Estimated by a model fitted to DFT

## α-aluminum oxide in R-3c, #167, Si–Sn defect pair (Si_Al–Sn_Al)
ML-DFT-HSE06 results
remark: shallow levels aren't counted
(2-/4-) level relative to the valence band maximum: 8.09 eV